These calculated values have been blurred a little, so none is exact

C in place of one B atom paired with an O_N substitution in h-BN [P63/mmc] was studied in approximate HSE06, where its +2/+1 thermodynamic level (from VBM) equals 2.07 eV.
Substitutional vanadium on the Si site in zincblende SiC was studied in approximate HSE06, where its transition level above valence band (+1/0) equals 1.22 eV.